All results below come from a machine-learned surrogate that estimates what the named method would give; none is a calculation or measurement. Some random noise has been added.

Evaluating the pair binding energy (neutral charge states, negative if unbound) for the nearest-neighbour configuration of Se at a site normally held by O and the Sb_O substitutional defect in rutile SnO2 with ML-HSE06 gives 0.07 eV.
For a system consisting of Sn on the Mo sublattice immediately neighbouring an adsorbed F atom in monolayer MoS2, the ML-HSE06 pair dissociation energy (energy needed to split the neutral pair into isolated neutral defects) is about 1.3 eV.
Checked the ML-HSE06 pair dissociation energy (energy needed to split the neutral pair into isolated neutral defects) for the C-on-O substitution as a nearest neighbour of Ga occupying one Zr site in ZrSiO4 and got about 2.8 eV.
This section concerns a single S atom replacing Te and the Na_i defect on neighbouring sites in ZnTe, whose binding energy (energy released when two neutral defects form a neutral pair) in ML-HSE06 is 1.0 eV.
Question: For the 1NN complex of Na occupying one Te site with an adsorbed O atom in monolayer MoTe2, what is the binding energy (drop in energy from two distant neutral defects to one neutral pair) in ML-HSE06? Answer: 3.0 eV.
Within the ML-HSE06 approximation, the defect-pair binding energy (all species neutral, positive for attraction) for Zn at a site normally held by Cd directly beside Nb at an interstitial site in CdTe (F-43m) takes the value 0.4 eV.
For the Te vacancy as a nearest neighbour of a single Pd adatom in monolayer MoTe2, ML-HSE06 gives the defect-pair binding energy (all species neutral, positive for attraction) as 2.5 eV.
Property: pair binding strength (energy by which the neutral pair lies below its separate neutral constituents); system: Co substituting for Ga with a single Pd atom replacing Ga as its nearest neighbour in zinc-blende GaP; ML-HSE06 value: 0.52 eV.
Q: What is the ML-HSE06 association energy (energy released on pairing, with all species neutral) for HfSiO4 with one Ti atom in an interstitial position sitting right next to an interstitial Pd atom? A: about 1.55 eV.
System: the nearest-neighbour configuration of the Ca_La substitutional defect and a single Se atom replacing O in LaAlO3 (R-3c); functional: ML-HSE06; binding energy (energy released when two neutral defects form a neutral pair): 0.95 eV.
In the case of Nb on the Al sublattice next to a single In atom replacing Al in Al2O3 (C2/m), the neutral-pair binding energy from ML-HSE06 is 1.3 eV.
The neutral complex binding energy for As on the N sublattice and Bi substituting for N side by side in GaN, according to ML-HSE06, is 0.4 eV.
As for a single Ru interstitial and the N_i defect on neighbouring sites in Al2O3 (R-3c), the complex binding energy (sum of the two neutral formation energies minus that of the neutral pair) with ML-HSE06 comes out at 5.3 eV.
For the binding energy of a complex of interstitial Zn and interstitial Au at nearest-neighbour separation in Sc2O3 (Ia-3) (remark: all defects neutral), ML-HSE06 yields 2.6 eV.
The ML-HSE06 value of the pair binding strength (energy by which the neutral pair lies below its separate neutral constituents) for a single Na atom replacing Al with the Al interstitial as its nearest neighbour in rhombohedral LaAlO3 is 6.1 eV.
ML-HSE06 | MgO with an extra Mn atom between lattice sites sitting right next to the Fe_Mg substitutional defect (remark: all defects neutral) | pairwise binding energy | about 3.7 eV
Question: For C (Fd-3m) with Cr occupying one C site sitting right next to Fe at an interstitial site (remark: all defects neutral), what is the defect-pair binding energy in ML-HSE06? Answer: about 4.8 eV.
The ML-HSE06 number for the pair binding energy of O on the Mo sublattice in the first coordination shell of substitutional B on the Te site in monolayer MoTe2 (remark: all defects neutral) is 2.6 eV.
